At the ML-r²SCAN+U shifted to the HSE06 gap level, Ti3O2F4 in P-1 shows a photovoltaic efficiency limit of a 0.5 μm film from direct optical transitions of 25 %.

At the ML-r²SCAN level, Zr2Si2AsSe in P4/nmm shows a cohesive energy (E_coh) of 5.3 eV per atom.